This document contains no calculations or measurements, only machine-learned estimates of what each named method would give. Some random noise has been added.

The ML-estimated r²SCAN energy of segregation (dopant at the optimal interface site minus dopant in the semiconductor) for tin occupying one Si site placed at the ScIn3-on-Si(001) interface (remark: an idealized interface) is -0.4 eV.
Note on substitutional nitrogen located at the Ge(001)/PtGe2 boundary (remark: an idealized interface): interface segregation energy with ML-estimated r²SCAN is about -1.5 eV.
For interstitial vanadium at the plane of contact between NiGe and Si(111) (remark: an idealized interface), the bulk-to-interface transfer energy (dopant energy at the best interface site minus that in the semiconductor) expected from ML-estimated r²SCAN is -1.8 eV.
The minimum segregation energy (interface minus semiconductor interior, at the most favourable site) that ML-estimated r²SCAN assigns to substitutional indium at the C49-TiSi2 (C49)/SiGe(001) interface (remark: an idealized interface) is about -0.8 eV.
The entry for an interstitial sulfur atom at the Si(111) face beneath a layer of Pd (remark: an idealized interface) records the ML-estimated r²SCAN minimum segregation energy (interface minus semiconductor interior, at the most favourable site) as -1.8 eV.
In this work, the minimum segregation energy (interface minus semiconductor interior, at the most favourable site) for the Gd3Si5 (AlB2 type with ordered vacancies)/SiGe(001) interface with substitutional carbon (remark: an idealized interface) at the ML-estimated r²SCAN level is -1.6 eV.
Next is Ta2Si (CuAl2 type) on Si(001) with nitrogen at an interstitial site at the interface (remark: an idealized interface), where ML-estimated r²SCAN puts the bulk-to-interface transfer energy (dopant energy at the best interface site minus that in the semiconductor) at about -1.76 eV.
For a single silver interstitial at the La2O3/Si(001) interface (remark: an idealized interface; a learned potential made the glass), the ML-estimated r²SCAN interfacial segregation energy (energy at the preferred interface site, taking the semiconductor interior as zero) is -0.8 eV.
The ML-estimated r²SCAN prediction for the interface segregation energy (referenced to the dopant inside the semiconductor, negative if the best interface site attracts it) of one lithium atom in an interstitial position where Cd (hcp) meets Si(111) (remark: an idealized interface) is -0.6 eV.
Method: ML-estimated r²SCAN; property: segregation energy (negative when the best interface site is more stable than a site inside the semiconductor); structure: a single niobium interstitial at the junction of Sc (hcp) and Ge(110) (remark: an idealized interface); value: -2.3 eV.
The ML-estimated r²SCAN segregation energy (negative when the best interface site is more stable than a site inside the semiconductor) for sulfur on a host lattice site at the interface of Sr on Si(001) (remark: an idealized interface) is -2.9 eV.
The table lists the ML-estimated r²SCAN energy of segregation (dopant at the optimal interface site minus dopant in the semiconductor) for the Nb/Si(110) interface with substitutional sulfur (remark: an idealized interface) as about -2.7 eV.
If ML-estimated r²SCAN is used for the Hf3Si2/Si(111) interface with an extra copper atom between lattice sites (remark: an idealized interface), the resulting interface segregation energy (referenced to the dopant inside the semiconductor, negative if the best interface site attracts it) is -1.9 eV.
